Surrogate-model predictions

| Compound | System | Functional | Remark | Result |
|---|---|---|---|---|
| monoclinic HfO2 | one F atom in an interstitial position with N at an interstitial site as its nearest neighbour | ML-HSE06 | - | binding energy (positive if they attract) (F_i(-1) + N_i(+1) → F_i–N_i(0)) 1.02 eV |
| 4H-SiC | Fe at an interstitial site next to vanadium replacing Si | ML-predicted HSE | shallow levels aren't counted | ε(1−/0) − Ev 2.71 eV |